Machine-learning estimates for known or invented materials (not first-principles results):

| Formula | System | Theory | Solution energy E_sol (elemental solute reference) [eV] |
|---|---|---|---|
| fcc gold | dilute solid solution of bismuth | ML-DFT-r2SCAN | 0.75 |